Task: estimate the ML-r2SCAN+rVV10 result for B34Si4Mg1.6O60.5 glass (remark: a learned potential made the glass).
Answer: average nearest-neighbor bond length 1.454 angstrom

Task: estimate the ML-r2SCAN+rVV10 result for Al–Hf–O–N glass (28.6 at.% Al, 12.9 at.% Hf, 38 at.% O and 20.5 at.% N) (remark: a learned potential made the glass).
Answer: average nearest-neighbor bond length 1.947 angstrom

Q: What does ML-r2SCAN+rVV10 give for ZnCO glass (atomic ratio Zn:C:O = 66:27:7, 2.239 g/cm3) (remark: a learned potential made the glass)?
A: The average nearest-neighbor bond length is 2.157 angstrom.

Q: What does ML-r2SCAN+rVV10 give for ZrNbSiH glass (atomic ratio Zr:Nb:Si:H = 18:5:70:7, 2.350 g/cm3) (remark: a learned potential made the glass)?
A: The average nearest-neighbor bond length is 2.335 angstrom.

Q: What does ML-r²SCAN give for amorphous Co86Si14 (remark: a learned potential made the glass)?
A: The average nearest-neighbor bond length is 2.497 angstrom.

Task: estimate the ML-r2SCAN+rVV10 result for Te29.9Zn3.5In1.4O65.3 glass (remark: a learned potential made the glass).
Answer: average nearest-neighbor bond length 1.979 angstrom

Q: What does ML-r2SCAN+rVV10 give for Zn44.2Mg4Ga1.5O50.4 glass (remark: a learned potential made the glass)?
A: The average nearest-neighbor bond length is 1.979 angstrom.

Q: What does ML-r2SCAN+rVV10 give for non-crystalline Si$_{0.42}$B$_{0.4}$Na$_{0.18}$O$_{1.53}$ (remark: a learned potential made the glass)?
A: The average nearest-neighbor bond length is 1.742 angstrom.